Nb4N5 on InP(110) was studied in ML-DFT-r2SCAN, where its interface energy per unit area equals 1.64 J m⁻². Within ML-DFT-r2SCAN, BAs(001) with a MoP overlayer is found to have an interface energy per unit area of 1.40 J m⁻². Within ML-DFT-r2SCAN, α-Ga2O3(0001) with a LaCu2 overlayer is found to have an interface energy per unit area of -3.64 J m⁻². Within ML-DFT-r2SCAN, GaN(0001) with a W2B overlayer is found to have an interface energy per unit area of 2.61 J m⁻². InAlP2(001) with an YSn3 overlayer was studied in ML-DFT-r2SCAN, where its interface energy per unit area equals -0.11 J m⁻². Within ML-DFT-r2SCAN, CdTe(001) with a Cr overlayer is found to have an interface energy per unit area of 1.79 J m⁻². Within ML-DFT-r2SCAN, c-BN(110) with a Cu3Se2 overlayer is found to have an interface energy per unit area of 3.36 J m⁻². ZnSe(001) with a ScB2 overlayer was studied in ML-DFT-r2SCAN, where its interface energy per unit area equals 0.31 J m⁻². Within ML-DFT-r2SCAN, Er5Si3 on Si(001), with segregated Ir is found to have an interface energy per unit area of 0.18 J m⁻². Within ML-DFT-r2SCAN, MoAl5 on 6H-SiC(000-1) is found to have an interface energy per unit area of 1.72 J m⁻². GaSb(100) with a TaNi2Ga overlayer was studied in ML-DFT-r2SCAN, where its interface energy per unit area equals 0.89 J m⁻². Within ML-DFT-r2SCAN, InGaP2(001) with a La2Ni3 overlayer is found to have an interface energy per unit area of -2.28 J m⁻². GaAs(110) with a Eu overlayer was studied in ML-DFT-r2SCAN, where its interface energy per unit area equals -2.86 J m⁻². Nb3Ir on GaN(10-10) was studied in ML-DFT-r2SCAN, where its interface energy per unit area equals 1.49 J m⁻². Within ML-DFT-r2SCAN, ZnSe(001) with a RhGa overlayer is found to have an interface energy per unit area of 1.17 J m⁻². Er5Si3 on Si(111), with segregated Cl was studied in ML-DFT-r2SCAN, where its interface energy per unit area equals -0.33 J m⁻².